Formula & Symmetry & System & Theory & Remark & Result \\
\hline
glassy As62Si7Se9S22 & - & - & ML-r2SCAN+D3 & a learned potential made the glass & ΔEf -0.05 eV atom⁻¹ \\
SnV2Nb2Ta2Sb2O21 & P1 & (001) surface plane & ML-r²SCAN & - & ionization potential (IP) 6.38 eV \\
Cu2AgC2S8 & R-3m & - & ML-r²SCAN & - & rigidity modulus 10.9 GPa \\
PbBaNa2Sb2 & Pmc21 & Br interstitial defect & an ML model of the study of a defect (r2SCAN+rVV10, against HSE06's band edges) & further charges may be stable & defect formation energy for a midgap Fermi level, minimized over the allowed atomic chemical potentials 1.74 eV \\
CdRbF3 & Pm-3m & (210) surface plane & ML-r²SCAN & - & specific surface energy 0.57 J/m² \\
Tl2O3 & C2/m & Mg atom occupying a Tl lattice site & ML-PBE0 & further charges may be stable & (0/−) level relative to the valence band maximum 0.39 eV \\
ScAg3F6 & P-31c & - & ML-r²SCAN & - & electronic contribution to the dielectric constant from r2SCAN 2.89 \\
Sc2Ni2O5 & C2 & (20-3) surface plane, from the bulk band edges & ML-HSE06 & - & ionization potential (IP) 6.14 eV \\